Estimated by a model fitted to DFT

{"compound": "Ga2O3", "space_group": "C2/m", "system": "interstitial platinum diffusion, β-phase, charge +4", "method": "ML-r2SCAN", "long-range migration barrier [eV]": 1.71}
{"compound": "MgO", "system": "As on O moving with a neighbouring V_O carrying total charge -1, rock-salt", "method": "ML-HSE06", "kinetic barrier to long-range diffusion [eV]": 4.68}
{"compound": "α-quartz SiO2", "system": "Ca occupying one Si site immediately neighbouring Y occupying one Si site", "method": "ML-estimated HSE06", "binding energy (positive if they attract) (Ca_Si(0) + Y_Si(-1) → Ca_Si–Y_Si(-1)) [eV]": 1.84}
{"compound": "litharge-type SnO", "system": "Sr on Sn's site next to a vacancy of Sn", "method": "ML-HSE06", "binding energy of the pair in charge state -1 [eV]": 0.58}
{"compound": "C", "space_group": "Fd-3m", "system": "Pd on C's site next to Si on C's site", "method": "ML-HSE06", "energy released by the reaction Pd_C(-1) + Si_C(0) → Pd_C–Si_C(-1) [eV]": -0.28}
{"compound": "wurtzite ZnO", "system": "tin substituting for zinc beside manganese substituting for zinc", "method": "estimated HSE06", "remark": "shallow levels aren't counted", "transition level above valence band (+3/+2) [eV]": 0.06}
{"compound": "anatase TiO2", "system": "first-neighbour pair formed by an interstitial N atom and the Be_i defect", "method": "ML-HSE06", "complex binding energy with E_F at the host's own trapped hole's level [eV]": -2.03}
{"compound": "α-Al2O3", "system": "nearest-neighbour configuration of interstitial N and an interstitial Cu atom", "method": "ML-predicted HSE06", "binding energy (positive if they attract) (Cu_i(+2) + N_i(+2) → Cu_i–N_i(+4)) [eV]": -1.02}